Al4SbP3 in P-43m, Al migration by the interstitial mechanism, charge: 3, path: the easiest by ML-r²SCAN+rVV10 on a learned potential's paths => migration energy barrier 0.93 eV
Fe2Sc3Si3 in Cmcm, no. 63, Si diffusing interstitially, path: the easiest by ML-r²SCAN on a learned potential's paths => migration energy barrier 1.54 eV
Cd2Ge2AsP3 in C2, no. 5, Cd diffusion via vacancies, ion charge: 2, path: the easiest by ML-r²SCAN on a learned potential's paths => migration energy barrier 0.91 eV
Rh2PtCu in R3m, Cu migration by the vacancy mechanism, path: the easiest by ML-r²SCAN on a learned potential's paths => migration energy barrier 1.05 eV
Cd3Eu in P63/mmc, no. 194, Cd diffusion via vacancies, path: the easiest by ML-r²SCAN on a learned potential's paths => migration energy barrier 0.36 eV
Zn2TeO3Cl2 in Pccn, no. 56, Cl diffusion via vacancies, ion charge: -1, path: the easiest by ML-HSE06 on a learned potential's paths => migration energy barrier 0.68 eV
W3N2 in R-3m, no. 166, N diffusing interstitially, path: the easiest by ML-r²SCAN on a learned potential's paths => migration energy barrier 2.23 eV
CSn2O4 in C2/m, no. 12, C diffusion via vacancies, ion charge: 2, path: the easiest by ML-r²SCAN+rVV10 on a learned potential's paths => migration energy barrier 1.39 eV
Ti8N5 in R-3m, no. 166, Ti diffusion via vacancies, path: the easiest by ML-r²SCAN on a learned potential's paths => migration energy barrier 2.66 eV
Lu2LaSi6N11 in P21/m, no. 11, Si diffusing interstitially, ion charge: 2, path: the easiest by ML-r²SCAN on a learned potential's paths => migration energy barrier 1.39 eV
MoLaSbO6 in P21/m, no. 11, Sb diffusion via vacancies, ion charge: 2, path: the easiest by ML-HSE06 on a learned potential's paths => migration energy barrier 1.49 eV
BiAg3Te3 in R-3, no. 148, Bi diffusing interstitially, ion charge: 2, path: the easiest by ML-r²SCAN+rVV10 on a learned potential's paths => migration energy barrier 0.74 eV
Sr3Al2O6 in R3, O migration by the vacancy mechanism, charge: 2, path: the easiest by ML-r²SCAN on a learned potential's paths => migration energy barrier 0.53 eV
N2Al3Si in Fd-3m, no. 227, Al diffusing interstitially, path: the easiest by ML-r²SCAN on a learned potential's paths => migration energy barrier 1.20 eV
AlInO3 in R32, no. 155, O diffusion via vacancies, ion charge: -2, path: the easiest by ML-r²SCAN on a learned potential's paths => migration energy barrier 1.27 eV
PrSb2Co2 in P4/nmm, Co migration by the vacancy mechanism, path: the easiest by ML-r²SCAN on a learned potential's paths => migration energy barrier 1.70 eV
Si4CN4 in Pna21, no. 33, C diffusion via vacancies, ion charge: 2, path: the easiest by ML-HSE06 on a learned potential's paths => migration energy barrier 3.61 eV
Cr4V2Ta3 in Imma, no. 74, Cr diffusion via vacancies, path: the easiest by ML-r²SCAN on a learned potential's paths => migration energy barrier 1.59 eV
chalcopyrite silver indium telluride, Ag diffusion via vacancies, ion charge: 1, path: the easiest by ML-HSE06 on a learned potential's paths => migration energy barrier 0.75 eV
Sc3CoO3N3 in P63/m, no. 176, Sc diffusion via vacancies, ion charge: 2, path: the easiest by ML-HSE06 on a learned potential's paths => migration energy barrier 1.79 eV
TlAgSe2 in R-3m, no. 166, Ag diffusing interstitially, path: the easiest by ML-r²SCAN on a learned potential's paths => migration energy barrier 0.11 eV
dicobalt germanide in Pnma, no. 62, Co diffusing interstitially, path: the easiest by ML-r²SCAN on a learned potential's paths => migration energy barrier 0.64 eV
Al3Mn5 in Cmmm, no. 65, Mn diffusion via vacancies, path: the easiest by ML-r²SCAN on a learned potential's paths => migration energy barrier 0.94 eV
Cr5O12 in P21/c, no. 14, O diffusion via vacancies, ion charge: 2, path: the easiest by ML-HSE06 on a learned potential's paths => migration energy barrier 0.94 eV